Machine-learning estimates, not calculations

Fd-3m ZnAl2S4(111) with a R-3m KYS2(0001) overlayer by ML-estimated r²SCAN+rVV10 → work of separation (WoS) 0.93 J/m²
I4/mcm Zr2Ni(110) on P42/mnm MgSb2O6(101) by ML-estimated r²SCAN+rVV10 (remark: this method failed a lab check: work of separation) → work of separation (WoS) 4.81 J/m²
Pnma NiSi(111) with a P63/mmc NbSe2(0001) overlayer by ML-estimated r²SCAN+rVV10 → work of separation (WoS) 1.52 J/m²
Fm-3m Co2MnSn(100) with a Pm-3m PrB6(111) overlayer by ML-estimated r²SCAN+rVV10 → work of separation (WoS) 3.24 J/m²
Pm-3m CsHgF3(110) on Ibam Ba2ZnAs2(010) by ML-estimated r²SCAN+rVV10 → work of separation (WoS) 1.55 J/m²
Pm-3m YbIn(111) on P63/mmc Nb4AlC3(0001) by ML-estimated r²SCAN+rVV10 → work of separation (WoS) 2.84 J/m²
Pnma IrSi(011) with an I4/m Ti5Te4(110) overlayer by ML-estimated r²SCAN+rVV10 → work of separation (WoS) 1.47 J/m²
Pm-3m LaPb3(110) on I4/mcm Ta5Si3(110) by ML-estimated r²SCAN+rVV10 → work of separation (WoS) 2.48 J/m²
Pm-3m RuAl(110) on P63/mmc YSF(0001) by ML-estimated r²SCAN+rVV10 (remark: this method failed a lab check: work of separation) → work of separation (WoS) 0.64 J/m²
C2/c BiVO4(010) with a F-43m ZnS(110) overlayer by ML-estimated r²SCAN+rVV10 → work of separation (WoS) 0.61 J/m²
Fd-3m LaRu2(111) on Pbcm PbO(100) by ML-estimated r²SCAN+rVV10 (remark: this method failed a lab check: work of separation) → work of separation (WoS) 0.95 J/m²
R-3 NaBiO3(0001) with a Fm-3m Ir(100) overlayer by ML-estimated r²SCAN+rVV10 (remark: this method failed a lab check: work of separation) → work of separation (WoS) 2.69 J/m²